# Surrogate-model predictions for possibly hypothetical materials

[ML-r²SCAN] Sr5(O2)(PO4)3 (space group #176), T/K = 300: heat-capacity-weighted anharmonic phonon linewidth as a percentage of frequency = 5.7
[ML-r²SCAN] Sr3WO6 (space group R-3), at 300 K: heat-capacity-weighted anharmonic phonon linewidth as a percentage of frequency = 2.2
[ML-r2SCAN+U] Ba3Fe3NbPd2O14 (space group P321), at 300 K: heat-capacity-weighted anharmonic phonon linewidth as a percentage of frequency = 2.3
[ML-r²SCAN] Al2MoO6 (space group Cm), at 300 K: heat-capacity-weighted anharmonic phonon linewidth as a percentage of frequency = 2.0
[ML-r²SCAN] Ge2O3F2 (space group #2), T/K = 300: heat-capacity-weighted anharmonic phonon linewidth as a percentage of frequency = 1.6
[ML-r2SCAN+U] BeMnO2 (space group #33), T/K = 300: heat-capacity-weighted anharmonic phonon linewidth as a percentage of frequency = 1.1
[ML-r2SCAN+rVV10] Ga2OsPt15Se21 (space group #42), T/K = 300: heat-capacity-weighted anharmonic phonon linewidth as a percentage of frequency = 0.6
[ML-r2SCAN+rVV10] PuMn2Ga2S5O3 (space group #2), T/K = 300: heat-capacity-weighted anharmonic phonon linewidth as a percentage of frequency = 2.7
[ML-r2SCAN+rVV10] BaYAgSe3 (space group #63), T/K = 300: heat-capacity-weighted anharmonic phonon linewidth as a percentage of frequency = 2.3
[ML-r2SCAN+U] WSnF6 (space group #148), T/K = 300: heat-capacity-weighted anharmonic phonon linewidth as a percentage of frequency = 7.9
[ML-r²SCAN] Mg2MnSc2S6 (space group #12), T/K = 300: heat-capacity-weighted anharmonic phonon linewidth as a percentage of frequency = 3.2
[ML-r²SCAN] Cu2BeSiSe3S (space group C2/m), at 300 K: heat-capacity-weighted anharmonic phonon linewidth as a percentage of frequency = 2.3
[ML-r2SCAN+U] IrRhO2F2 (space group #25), T/K = 300: heat-capacity-weighted anharmonic phonon linewidth as a percentage of frequency = 0.6
[ML-r²SCAN] Zr5Ge3O16 (space group #5), T/K = 300: heat-capacity-weighted anharmonic phonon linewidth as a percentage of frequency = 2.5
[ML-r²SCAN] Pb4ZrSi3O12 (space group #107), T/K = 300: heat-capacity-weighted anharmonic phonon linewidth as a percentage of frequency = 5.7
[ML-r²SCAN] Ba2Gd2C4O13 (space group #15), T/K = 300: heat-capacity-weighted anharmonic phonon linewidth as a percentage of frequency = 3.9
[ML-r2SCAN+rVV10] Rb2SeCl6 (space group #35), T/K = 300: heat-capacity-weighted anharmonic phonon linewidth as a percentage of frequency = 7.5
[ML-r²SCAN] Na2C2 (space group #71), T/K = 300: heat-capacity-weighted anharmonic phonon linewidth as a percentage of frequency = 6.1
[ML-r²SCAN] double perovskite LiLa2TaO6, T/K = 300: heat-capacity-weighted anharmonic phonon linewidth as a percentage of frequency = 4.8
[ML-r2SCAN+U] Sr3V(GaO3)3 (space group #148), T/K = 300: heat-capacity-weighted anharmonic phonon linewidth as a percentage of frequency = 4.2
[ML-r²SCAN] La3YLu3ScS12 (space group #2), T/K = 300: heat-capacity-weighted anharmonic phonon linewidth as a percentage of frequency = 2.4
[ML-r2SCAN+rVV10] ZnAl2TeSe3 (space group #1), T/K = 300: heat-capacity-weighted anharmonic phonon linewidth as a percentage of frequency = 0.7
[ML-r²SCAN] Li2ZnH4 (space group #62), T/K = 300: heat-capacity-weighted anharmonic phonon linewidth as a percentage of frequency = 7.7
[ML-r²SCAN] ordered Na0.25Li0.75ClO4 (space group #88), T/K = 300: heat-capacity-weighted anharmonic phonon linewidth as a percentage of frequency = 6.7
[ML-r²SCAN] β-HfF4, T/K = 300: heat-capacity-weighted anharmonic phonon linewidth as a percentage of frequency = 2.9
[ML-r2SCAN+rVV10] Rb2CaHgBr6 (space group #8), T/K = 300: heat-capacity-weighted anharmonic phonon linewidth as a percentage of frequency = 7.9
[ML-r2SCAN+U] Mg2MnCrO6 (space group #146), T/K = 300: heat-capacity-weighted anharmonic phonon linewidth as a percentage of frequency = 1.0
[ML-r²SCAN] Bi2YPaO7 (space group #74), T/K = 300: heat-capacity-weighted anharmonic phonon linewidth as a percentage of frequency = 7.0
[ML-r2SCAN+rVV10] KRbAu2S4 (space group P23), at 300 K: heat-capacity-weighted anharmonic phonon linewidth as a percentage of frequency = 3.7
[ML-r²SCAN] Ti3BiS3BrO4 (space group #1), T/K = 300: heat-capacity-weighted anharmonic phonon linewidth as a percentage of frequency = 3.7
[ML-r²SCAN] Be2BPN4 (space group R3m), at 300 K: heat-capacity-weighted anharmonic phonon linewidth as a percentage of frequency = 0.2
[ML-r²SCAN] KLa2TaO6 (space group #14), T/K = 300: heat-capacity-weighted anharmonic phonon linewidth as a percentage of frequency = 3.4